According to ML-r²SCAN, YPd4Al8 [P63cm] has a predicted electronic band gap of 0.00 eV.
According to ML-r²SCAN, LaAgW2O8 (silver lanthanum tungstate) [C2/m] has a predicted electronic band gap of 3.33 eV.